Surrogate-model predictions

Compound & Theory & Remark & Result \\
\hline
ZrN(100) grown on tetragonal YSi2(001) & estimated r²SCAN+rVV10 & - & work of separation (WoS) 1.9 J/m2 \\
rhombohedral LaAlO3(01-12) grown on GdScO3(100) & estimated r²SCAN+rVV10 & - & work of separation (WoS) 1.6 J/m2 \\
TiAl(110) grown on orthorhombic SrZrO3(101) & estimated r²SCAN+rVV10 & this method failed a lab check: work of separation & work of separation (WoS) 2 J/m2 \\
V2B3(010) grown on Cu3Ge(100) & estimated r²SCAN+rVV10 & - & work of separation (WoS) 3.5 J/m2 \\
Ir(111) on a SnO2(100) (rutile type) substrate & estimated r²SCAN+rVV10 & this method failed a lab check: a work of adhesion's change between two substrates & interfacial cleavage energy 1.6 J/m2 \\
HfIr3(100) grown on RuS2(100) & estimated r²SCAN+rVV10 & this method failed a lab check: work of separation & work of separation (WoS) 3.5 J/m2 \\
RuO2(110) grown on YB2(10-11) & estimated r²SCAN+rVV10 & - & work of separation (WoS) 3.5 J/m2 \\
Fm-3m ThSe(100) on Pm-3m TiIr3(110) & estimated r²SCAN+rVV10 & - & work of separation (WoS) 3.4 J/m2 \\